Properties predicted by machine learning for materials that may not exist:

[ML-r2SCAN] CaY2InO in P4/mmm, No. 123: plasma energy ħω_p = 3.05 eV
[ML-r²SCAN+U] Mg2MnSn3O9 in P1, No. 1: conduction-band effective mass = 0.31 m_0
[ML-r²SCAN with HSE06 band edges] SiO2 in Cc, Zn on Si's site (remark: further charges may be stable): acceptor ionization energy (0/-) = 2.86 eV
[ML-PBEsol] MgPtSb (100) surface in F-43m, No. 216: WF = 4.43 eV